Machine-learning estimates for real and hypothetical materials

Co2Li5W2 (I4/mmm) by ML-r2SCAN -> room-temperature resistivity 24.1 μΩ·cm
La2PtZn3 (Pmm2) by ML-PBEsol+SOC -> room-temperature resistivity 63 μΩ·cm
Sn4Cu4Zr3 (C2/m) by ML-r2SCAN -> room-temperature resistivity 50 μΩ·cm
BiMg3 (I4/mmm) by ML-PBEsol+SOC -> room-temperature resistivity 19.6 μΩ·cm
Zr7WN8 (Fm-3m) by ML-PBEsol -> room-temperature resistivity 27.2 μΩ·cm
Cr2VB4 (Immm) by ML-r2SCAN -> room-temperature resistivity 20.7 μΩ·cm
Ir2Cu2EuLa (Pmmm) by ML-r2SCAN -> room-temperature resistivity 29.4 μΩ·cm
Ca2Cu9Al (P4/mmm) by ML-r2SCAN -> room-temperature resistivity 9.9 μΩ·cm
AlMnB4 (P6/mmm) by ML-PBEsol+SOC -> room-temperature resistivity 16.8 μΩ·cm
TaTi2Nb2B6W (P2/m) by ML-PBEsol -> room-temperature resistivity 12.3 μΩ·cm
BiNi6Sc12 (Im-3) by ML-r2SCAN -> room-temperature resistivity 183 μΩ·cm
Bi2Fe2Cs (I4/mmm) by ML-r2SCAN -> room-temperature resistivity 85 μΩ·cm